monoclinic ordered Cs0.25Rb0.75B4N5 in P2_1/c by ML-r²SCAN (remark: without LO-TO splitting) -> highest phonon wavenumber at q = 0 (without LO–TO splitting) 1629 cm^-1
monoclinic VZnPt3Rh3 in Pm, (001) facet by ML-r²SCAN -> surface energy 1.8 J m-2
TiN(001) on VN(110) (rock salt structure) by ML-r²SCAN+rVV10 (remark: this method failed a lab check) -> reversible work per unit area to separate the interface into two free surfaces 2.5 J m-2
trigonal TlCdMoF6 in P-31c by ML-r²SCAN+U -> K0 35 GPa
orthorhombic ScFeO3 in Pnma, (010) facet, from the bulk band edges by ML-r²SCAN+U -> IP 6.1 eV
amorphous Mg38B32Co30 oxide by ML-r²SCAN+rVV10 (remark: a learned potential made the glass) -> tensile modulus 92 GPa
rhombohedral Mn11Nb2Si5AuC in R3m by ML-r²SCAN -> room-temperature resistivity 123 micro-ohm cm
trigonal Ba3PoSe2 in P-3m1 by ML-r²SCAN+rVV10 -> heat of formation -2.2 eV/atom
gold (Au), Ba at infinite dilution by ML-r²SCAN -> impurity solution energy relative to its pure element -0.3 eV
Sc4NiCu in F-43m by ML-r²SCAN -> free-carrier plasma frequency 1.3 eV
triclinic Li6CaGeWBr4Cl3 in P1 by ML-r²SCAN -> predicted Eg 1.5 eV
amorphous As44Ga18Se21Te17 by ML-r²SCAN+D3 (remark: a learned potential made the glass) -> E_form -0.1 eV/atom
bilayer MnO(OH)2 by ML-r²SCAN+rVV10 (remark: this method failed a lab check) -> energy per unit area required to separate the layers 0.82 J m-2
RbCl(100)/CdAs2O6(10-12) interface, coincidence cell 2 by ML-r²SCAN+rVV10 with HSE06 band edges -> Ev(RbCl) - Ev(CdAs2O6) 0.8 eV
tetragonal ordered Rb0.5K0.5HCl2 in I422, (110) facet by ML-r²SCAN -> surface energy 0.1 J m-2
AlW deposited on a-ZrO2 by ML-r²SCAN (remark: a learned potential made the glass; this method failed a lab check) -> Φm,eff 3.7 eV
tetragonal La3MgAg4 in P4/mmm by ML-r²SCAN -> free-carrier plasma frequency 4.0 eV
amorphous Y82Ta18 oxide by ML-r²SCAN+rVV10 (remark: a learned potential made the glass) -> E_form -3.7 eV/atom
Y2Ge3N4 in P2221 by ML-r²SCAN -> heat of formation -0.8 eV/atom
monoclinic PtAu2Sn2Ge2 in C2/m by ML-HSE -> predicted Eg 0.0 eV
orthorhombic CaCdTe2 in Pna2_1 by ML-r²SCAN+rVV10 -> conduction-band effective mass 0.3 mₑ
Mn in I-43m, dilute Nb solute by ML-r²SCAN -> impurity solution energy relative to its pure element -0.3 eV
triclinic BaSrPbSi3O9 in P-1, (010) facet by ML-r²SCAN -> IP 5.9 eV
triclinic MoO3·H2O in P1 by ML-r²SCAN+rVV10 -> heat of formation -1.6 eV/atom